{"formula": "monolayer α-In2Se3 (tetrahedral In down) on Au(111)", "xc": "ML-r2SCAN+rVV10", "ideal work of separation (unrelaxed) [J m⁻²]": 0.5}
{"formula": "Cs3HO8Te2(010) slab", "sg": "P21/m", "case": "from the bulk band edges", "xc": "ML-HSE06", "ionisation energy [eV]": 7.0}
{"formula": "Cu2GeTe3(121) [Imm2] deposited on AlInN2(110) [Pmc21] [wurtzite (10-10)]", "xc": "ML-r2SCAN+rVV10", "remark": "this method failed a lab check", "work per unit area to separate the interface into two free surfaces [J m⁻²]": 1.2}
{"formula": "GdMoRh3", "sg": "Pm-3m", "xc": "ML-r²SCAN", "remark": "without LO-TO splitting", "highest Γ-point phonon frequency [cm^-1]": 209}
{"formula": "NiMo gate on a-Al2O3", "xc": "ML-r²SCAN", "remark": "a learned potential made the glass", "work of separation W_sep without relaxation [J m⁻²]": 1.8}
{"formula": "AgRbSe4", "sg": "P212121", "case": "N_Se, in the growth environment that most promotes this defect", "xc": "ML-r2SCAN+rVV10 with HSE06 band edges", "remark": "further charges may be stable", "defect formation enthalpy with the Fermi energy at midgap [eV]": 3.3}
{"formula": "BaCo4O8", "sg": "C2/m", "xc": "ML-r2SCAN+U", "me* [m₀]": 8}
{"formula": "H6N2O2Si", "sg": "Ibam", "xc": "ML-r2SCAN+rVV10", "enthalpy of formation [eV per atom]": -1.0}